Pt$_{3}$Be in contact with amorphous HfSiO$_{4}$, with 4.5 O/nm² at the interface; ML-DFT-r2SCAN (remark: a learned potential made the glass); work of separation W$_{sep}$ without relaxation: 1.83 J m-2
crystalline NbWC2 on amorphous ZrO2; ML-DFT-r2SCAN (remark: a learned potential made the glass); work of separation W$_{sep}$ without relaxation: 1.62 J m-2
Y$_{3}$Au in contact with amorphous HfSiO$_{4}$; ML-DFT-r2SCAN (remark: a learned potential made the glass); work of separation W$_{sep}$ without relaxation: 3.00 J m-2
Os$_{3}$Ir in contact with amorphous Al$_{2}$O$_{3}$; ML-DFT-r2SCAN (remark: a learned potential made the glass); work of separation W$_{sep}$ without relaxation: 1.67 J m-2